Machine-learning estimates, not calculations

{"compound": "rutile GeO2", "space_group": "P42/mnm", "system": "B on Ge's site next to Sn on Ge's site", "method": "ML-HSE06", "remark": "shallow levels aren't counted", "(+/0) level relative to the valence band maximum [eV]": 0.17}